These calculated values have been blurred a little, so none is exact

monoclinic hafnium oxide, Si<sub>Hf</sub>-Y<sub>Hf</sub> complex / approximate HSE06 (remark: the host may rearrange around Si_Hf–Y_Hf(+1)) / transition level above valence band (+1/0) -0.12 eV